ML-DFT-r2SCAN gives a Mn$_4$Pd$_{10}$Ru$_6$Au$_{13}$(10$\bar{1}$0) slab (#147) an E$_{surf}$ of 1.42 J/m².
ML-DFT-r2SCAN predicts that a Li$_3$ReO$_6$(01$\bar{1}$2) slab (#148) has an E$_{surf}$ of 0.40 J/m².